{"compound": "Pd8TiBi2", "space_group": "C2/m", "method": "ML-r2SCAN", "free-carrier plasma frequency [eV]": 3.25}
{"compound": "LaScO3/LaIn0.5Al0.5O3 interface, (001) orientation, at the in-plane lattice constant of BaSn0.75Ge0.25O3", "method": "an ML model of a dielectric-dependent hybrid + SOC", "remark": "this method failed a lab check", "valence band offset E_v(LaScO3) − E_v(LaAl0.5In0.5O3) [eV]": 0.01}
{"compound": "SrGeTe2", "space_group": "P4/mmm", "method": "ML-r2SCAN+rVV10", "bulk modulus B [GPa]": 43.7}
{"compound": "rhombohedral B(10-11)/tetragonal W5Si3(100) interface, lattice match 4", "method": "ML-r2SCAN+rVV10", "remark": "this method failed a lab check", "interfacial work of separation [J m⁻²]": 3.43}